Estimates, from a fitted model

For each compound: ML-estimated formation enthalpy [eV/atom]; ML-estimated coefficient of thermal expansion [×10⁻⁶ K⁻¹]; ML-estimated highest phonon frequency [cm-1]; ML-estimated thermal conductivity κ [W/mK]; ML-estimated Young's modulus [GPa]
MgGa2GeH12 | 0.07 21.2 2042 2.63 25.4
PCl4 [I41/amd] | -0.76 32.0 582 1.49 12.4
Dy3InI12 | -1.34 25.7 173 0.492 19.4
RuS1.26Se0.7 | -0.65 7.7 411 13.2 281
Hf4Cu2Hg3Au3 | -0.35 11.7 199 15.7 147
Ag3AsO3 | -0.73 16.3 678 0.68 33.5
LiSrN [Pnma] | -0.60 15.0 609 3.22 74
Ce0.96Sm0.04O1.9 [Fm-3m] | -3.81 11.3 494 9.7 217